# A fitted model's guesses for known or invented materials

amorphous Ge25Si75 was studied in ML-r²SCAN+D3 (remark: a learned potential made the glass), where its estimated gap without tail states equals 1.70 eV.
amorphous Si91La9 oxide was studied in ML-r2SCAN (remark: a learned potential made the glass), where its estimated bandgap with tail states equals 4.76 eV.
Within ML-r2SCAN, amorphous Si₂₃.₆Sc₈.₁Al₃.₅O₆₄.₇ (remark: a learned potential made the glass) is found to have an estimated bandgap with tail states of 4.37 eV.
amorphous GaSiSb (atomic ratio Ga:Si:Sb = 34:22:44) was studied in ML-HSE06 (remark: a learned potential made the glass), where its estimated gap without tail states equals 1.59 eV.